Machine-learning estimates, not calculations

With ML-estimated r2SCAN+rVV10, we obtain for a film of α-Ti3AlC2 (0001) on orthorhombic KCuO2 (110) (remark: this method failed a lab check: work of separation) a W_sep of 6.45 J m⁻². With ML-estimated r2SCAN+rVV10, we obtain for a film of fcc Cu (100) on monoclinic AlNbO4 (110) (remark: this method failed a lab check: work of separation) a W_sep of 1.07 J m⁻². Calculations on a film of ilmenite-type CaSnO3 (10-14) on orthorhombic LaGaO3 (001) with ML-estimated r2SCAN+rVV10 yield a W_sep of 2.02 J m⁻². With ML-estimated r2SCAN+rVV10, we obtain for Sb(0001) on SrMoO4(001) (scheelite structure) (remark: this method failed a lab check: a work of adhesion's change between two substrates) a W_sep of 0.27 J m⁻². With ML-estimated r2SCAN+rVV10, we obtain for a film of tetragonal HgCdTe2 (100) [zincblende (110)] on tetragonal BAsO4 (100) a W_sep of 0.44 J m⁻². With ML-estimated r2SCAN+rVV10, we obtain for a film of L12 HfIr3 (111) on rock-salt LiF (100) (remark: this method failed a lab check: work of separation) a W_sep of 0.68 J m⁻². With ML-estimated r2SCAN+rVV10, we obtain for P63/mmc Os(0001) on Pm-3m HfIr3(110) a W_sep of 5.28 J m⁻². With ML-estimated r2SCAN+rVV10, we obtain for a film of orthorhombic Ag2BaSnS4 (001) on tetragonal Sr4As2O (001) a W_sep of 0.83 J m⁻². With ML-estimated r2SCAN+rVV10, we obtain for Ti (0001) deposited on YVO4 (100) (remark: this method failed a lab check: a work of adhesion's change between two substrates) a W_sep of 2.9 J m⁻². Calculations on a film of perovskite NdRhO3 (100) on rhombohedral BiAlO3 (11-20) with ML-estimated r2SCAN+rVV10 yield a W_sep of 2.96 J m⁻². Calculations on a film of cubic PbSe (100) on trigonal CaMg2N2 (0001) with ML-estimated r2SCAN+rVV10 yield a W_sep of 0.7 J m⁻². Calculations on Fe (110) deposited on Mo-terminated SrMoO3 (001) with ML-estimated r2SCAN+rVV10 (remark: this method has passed no lab check, and failed one on pairs that react) yield a W_sep of 2.85 J m⁻². Calculations on a film of trigonal TiTe2 (0001) on tetragonal Nb4O5 (201) with ML-estimated r2SCAN+rVV10 yield a W_sep of 0.96 J m⁻². With ML-estimated r2SCAN+rVV10, we obtain for a film of Mn5Si3-type Y5Si3 (0001) on fcc Au (111) a W_sep of 3.18 J m⁻². With ML-estimated r2SCAN+rVV10, we obtain for Be(0001) on LiF(001) (rock salt structure) (remark: this method failed a lab check: a work of adhesion's change between two substrates) a W_sep of 0.33 J m⁻². Calculations on Bi (0001) deposited on CoSi (110) with ML-estimated r2SCAN+rVV10 (remark: this method has passed no lab check, and failed one on pairs that react) yield a W_sep of 0.81 J m⁻². With ML-estimated r2SCAN+rVV10, we obtain for a film of cubic V3Sb (110) on cubic C (110) (remark: this method failed a lab check: work of separation) a W_sep of 6.02 J m⁻². Calculations on a film of cubic Co2MnSi (110) on AlB2-type ThNi2 (10-10) with ML-estimated r2SCAN+rVV10 yield a W_sep of 4.23 J m⁻². Calculations on P63/mmc Nd(0001) on 4H SiC(0001)A with ML-estimated r2SCAN+rVV10 (remark: this method failed a lab check: work of separation) yield a W_sep of 4.17 J m⁻². Calculations on a film of tetragonal Bi2O2Se (101) on orthorhombic BaZnOS (001) with ML-estimated r2SCAN+rVV10 yield a W_sep of 0.5 J m⁻². With ML-estimated r2SCAN+rVV10, we obtain for a film of rock-salt InTe (100) on CsCl-type SmRh (111) a W_sep of 1.99 J m⁻². With ML-estimated r2SCAN+rVV10, we obtain for a film of orthorhombic Si2N2O (110) on trigonal MgO2H2 (0001) a W_sep of 1.9 J m⁻². With ML-estimated r2SCAN+rVV10, we obtain for a film of cubic ScS (100) on tetragonal Cu2ZnGeS4 (110) (remark: this method failed a lab check: work of separation) a W_sep of 0.63 J m⁻². With ML-estimated r2SCAN+rVV10, we obtain for a film of tetragonal LaCuOS (001) on orthorhombic SiS2 (110) a W_sep of 0.51 J m⁻². Calculations on Pa-3 MgSe2(100) on R-3m CuRhO2(10-14) with ML-estimated r2SCAN+rVV10 yield a W_sep of 1.39 J m⁻². With ML-estimated r2SCAN+rVV10, we obtain for a film of hexagonal Ru (0001) on orthorhombic PbO (100) (remark: this method failed a lab check: work of separation) a W_sep of 1.25 J m⁻². With ML-estimated r2SCAN+rVV10, we obtain for a film of cubic VN (100) on rock-salt CdO (100) (remark: this method failed a lab check: work of separation) a W_sep of 1.45 J m⁻². Calculations on a film of cubic FeNi3 (111) on tetragonal ZrO2 (101) with ML-estimated r2SCAN+rVV10 (remark: this method failed a lab check: work of separation) yield a W_sep of 1.49 J m⁻². With ML-estimated r2SCAN+rVV10, we obtain for a film of hexagonal YCu5 (10-10) on fcc Rh (110) a W_sep of 4.25 J m⁻². Calculations on a film of tetragonal Sn (100) on tetragonal LaCuOS (101) with ML-estimated r2SCAN+rVV10 (remark: this method failed a lab check: work of separation) yield a W_sep of 0.79 J m⁻². Calculations on a film of cubic PrB6 (111) on hexagonal Pd2Ge (11-21) with ML-estimated r2SCAN+rVV10 yield a W_sep of 1.87 J m⁻². Calculations on a film of hcp Lu (0001) on hexagonal Ti5Si3 (0001) with ML-estimated r2SCAN+rVV10 yield a W_sep of 3.02 J m⁻².